Crystal, Symmetry, Functional, AU
CuAgZn4, P4/mmm, ML-r2SCAN, 10.6
Ba2Pt8In, Amm2, ML-r2SCAN, 0.212
Ca3In2, P4/mbm, ML-r2SCAN, 2.07
SnIr7, Fm-3m, ML-r2SCAN, 0.213
TiCoVMg, P4mm, ML-r2SCAN, 0.44
Mn3GeC, Cm, ML-r2SCAN, 0.39
Ir3InP, R-3m, ML-r2SCAN, 0.63
NaVP2Se6, C2, ML-r²SCAN+rVV10, 2.33
TaCoIrAl, F-43m, ML-r2SCAN, 0.85
ZnCr4Se8, F-43m, ML-r2SCAN, 0.104
CaBaAuSi3, Fmmm, ML-r2SCAN, 0.63
Ag2CdGeTe2Se2, Fmm2, ML-r²SCAN+rVV10, 1.07
KRbCoCuF6, Pm-3m, ML-r²SCAN+U, 0.195
CaY2ZrP4, I4/mmm, ML-r2SCAN, 0.34
La2Nb2O7F2, Cmcm, ML-r2SCAN, 1.24
Mn3Ag2Ge, P6_3/mmc, ML-r2SCAN, 0.60
YRhSn, P-62m, ML-r2SCAN, 0.87
MgYZr2C4, Imma, ML-r2SCAN, 0.116
Ti2Pt, Fmmm, ML-r2SCAN, 0.68
Nd2Cu(SO4)2(OH)4, P21/c, ML-r2SCAN, 0.50
Tl2MoO6, I4_1/a, ML-r2SCAN, 1.91
TiAu3Al7, R-3c, ML-r2SCAN, 0.278
Ga2TeS2, I4_1md, ML-r2SCAN, 0.29
Gd4Y2Sb3AsP2, C2/m, ML-r²SCAN+rVV10, 0.76